Neither calculated nor measured, every value below is a machine-learned model's estimate of what the named method would find. Some random noise has been added.

When zinc at a site normally held by Si at an interface site in the amorphous Al0.6Nd0.4O1.5/Si(001) stack (remark: an idealized interface; a learned potential made the glass) is treated with surrogate r2SCAN, the bulk-to-interface transfer energy (dopant energy at the best interface site minus that in the semiconductor) is about -0.2 eV.
Entry for Cd(0001) on HfO2(001) (tetragonal zirconia structure) with a sheet density of 6.7e14 boron atoms per cm² trapped beneath the film (remark: this method failed a lab check: a work of adhesion's change between two substrates): surrogate r²SCAN+rVV10 interfacial work of separation = 0.5 J/m^2.
Method: surrogate r2SCAN; property: best-site segregation energy (interface minus semiconductor interior); structure: the Sc2Pt/Si(001) interface with the B_Si substitutional defect (remark: an idealized interface); value: -1.35 eV.
What does surrogate HSE06 give for the neutral-pair binding energy (positive when the pair is more stable than its separate neutral parts) of an added tantalum atom on top of the layer with zinc substituting for Mo as its nearest neighbour in 1L MoSe2? 2.8 eV.
